amorphous Al73Sr14B13 oxide | ML-r2SCAN with HSE06's shift (remark: a learned potential made the glass; this method failed a lab check) | predicted optical band gap Eg from the Tauc plot 5.70 eV
a-Si23.1Ca7.7Ba7.7O61.5 | ML-r2SCAN with HSE06's shift (remark: a learned potential made the glass; this method failed a lab check) | predicted optical band gap Eg from the Tauc plot 6.29 eV
amorphous germanium-phosphorus-tellurium-selenium (13 at.% Ge, 8 at.% P, 63 at.% Te and 16 at.% Se) | ML-r2SCAN with HSE06's shift (remark: a learned potential made the glass; this method failed a lab check) | predicted optical band gap Eg from the Tauc plot 0.69 eV
amorphous arsenic-tellurium (21 at.% As and 79 at.% Te) | ML-r2SCAN with HSE06's shift (remark: a learned potential made the glass; this method failed a lab check) | predicted optical band gap Eg from the Tauc plot 0.59 eV
amorphous Hf57Sc34Sr9 oxide | ML-r2SCAN with HSE06's shift (remark: a learned potential made the glass; this method failed a lab check) | predicted optical band gap Eg from the Tauc plot 5.48 eV
amorphous La43Hf41Ta16 oxide | ML-r2SCAN with HSE06's shift (remark: a learned potential made the glass; this method failed a lab check) | predicted optical band gap Eg from the Tauc plot 5.21 eV
amorphous arsenic-antimony-tellurium-sulfur (17 at.% As, 41 at.% Sb, 28 at.% Te and 14 at.% S) | ML-r2SCAN with HSE06's shift (remark: a learned potential made the glass; this method failed a lab check) | predicted optical band gap Eg from the Tauc plot 0.59 eV
amorphous Ge81Te16La3 oxide | ML-r2SCAN with HSE06's shift (remark: a learned potential made the glass; this method failed a lab check) | predicted optical band gap Eg from the Tauc plot 4.46 eV
amorphous Hf39Zr34Ni27 oxide | ML-r2SCAN with HSE06's shift (remark: a learned potential made the glass; this method failed a lab check) | predicted optical band gap Eg from the Tauc plot 4.82 eV
amorphous Al65Mo35 oxynitride with 22% N | ML-r2SCAN with HSE06's shift (remark: a learned potential made the glass; this method failed a lab check) | predicted optical band gap Eg from the Tauc plot 3.56 eV
a-Bi19.9Lu14.5Ba7O58.6 | ML-r2SCAN with HSE06's shift (remark: a learned potential made the glass; this method failed a lab check) | predicted optical band gap Eg from the Tauc plot 3.26 eV
amorphous W38Ta31Si19Ti12 oxide | ML-r2SCAN with HSE06's shift (remark: a learned potential made the glass; this method failed a lab check) | predicted optical band gap Eg from the Tauc plot 4.20 eV